Estimates, from a fitted model

Table. ML-estimated hardness [HV].
Ca3Ir4Sn4 (I-43m) = 519
Sc2Ni6Si = 900
BPt<sub>3</sub>Tb = 557
AuCuYbNi<sub>0.25</sub>Pt<sub>0.75</sub> = 390
Cd<sub>3</sub>DySb<sub>7</sub>Si<sub>3</sub> = 330
Al<sub>4</sub>C<sub>4</sub>Ge = 1000
LaRhNa0.03O2.97 (Pnma) = 1000
cubic Mn<sub>0.768</sub>Co<sub>0.192</sub>Ti<sub>0.0392</sub>Be<sub>0.0008</sub> (Im-3m) = 627